Surrogate-model predictions for real and hypothetical materials (not simulated directly).

When hexagonal GaN(10-10) covered by tetragonal BaAu2O4(110) is calculated with ML-r2SCAN+rVV10 (remark: this method failed a lab check), the work of separation is 1.97 J/m².
When orthorhombic Ba2ZnBi2(010) covered by tetragonal Sn(110) is calculated with ML-r2SCAN+rVV10 (remark: this method failed a lab check), the work of separation is 0.79 J/m².